# Surrogate-model predictions

Formula & Symmetry & System & Functional & Remark & Result \\
\hline
ZrC(100) on MgIn$_{2}$S$_{4}$(100) & - & - & ML-r²SCAN+rVV10 with HSE06 band edges & this method failed a lab check & electron barrier 0.52 eV \\
ZnGe$_{6}$Te$_{7}$ & No. 160 & - & ML-r²SCAN+rVV10 & - & mean lattice thermal conductivity with one isotope of each element at 300 K by the Boltzmann equation in r2SCAN 1.69 W/(m K) \\
TaAg & No. 194 & (0001) facet & ML-r2SCAN meta-GGA & - & work function 3.93 eV \\
Ba16Mn8O25 & P2 & - & ML-HSE06 hybrid DFT & - & electronic permittivity 4.11 \\
antifluorite diberyllium carbide & - & molybdenum dopant on a carbon site (MoC), under the most favorable growth conditions for the defect & ML-r²SCAN with HSE06 band edges & further charges may be stable & formation energy with Fermi level in mid gap 6.88 eV \\
CuZn$_{3}$O$_{8}$ & No. 14 & - & ML-r²SCAN, quasi-harmonic to first order & - & mean linear thermal expansion at 300 K by r2SCAN 10.7 10⁻⁶/K \\
KRaIn$_{2}$Ge$_{4}$N$_{7}$ & No. 4 & - & ML-r2SCAN meta-GGA & - & electronic permittivity by r2SCAN 5.99 \\
Ti$_{20.3}$Si$_{6.4}$Bi$_{5.1}$Nb$_{2}$O$_{66.2}$ glass & - & - & ML-r²SCAN+rVV10 & a learned potential made the glass & Young's modulus 91 GPa \\
two-layer Ta$_{3}$WTe$_{8}$ slab & - & - & ML-r²SCAN+rVV10 & this method failed a lab check & work of separation 0.369 J/m² \\
zircon-structured ZrSiO$_{4}$(101)–TiN(001) interface & - & - & ML-r²SCAN+rVV10 with HSE06 band edges & - & electron barrier 2.11 eV \\
ZnCl2 & Pna21 & at 300 K & ML-r²SCAN+rVV10 & - & isotopically pure lattice thermal conductivity 0.90 W/(m K) \\
Cd$_{2}$SeS & No. 122 & - & ML-r²SCAN and r²SCAN+rVV10 & - & electronic permittivity 6.01 \\
Mg$_{3}$MnFe$_{3}$P$_{6}$Ru$_{2}$ & No. 6 & - & ML-PBEsol+SOC & - & phonon-limited resistivity at 300 K 116 μΩ cm \\
Sr$_{30.2}$La$_{19.3}$O$_{33.3}$N$_{17.2}$ glass & - & - & ML-r2SCAN meta-GGA & a learned potential made the glass & static dielectric constant 20.1 \\
Zr$_{3}$N$_{2}$S & No. 194 & (10$\bar{1}$2) facet & ML-r²SCAN+rVV10 & - & work function 3.20 eV \\
Cu$_{2}$MgZnS$_{4}$ & No. 123 & - & ML-r2SCAN meta-GGA & - & bulk modulus 88 GPa \\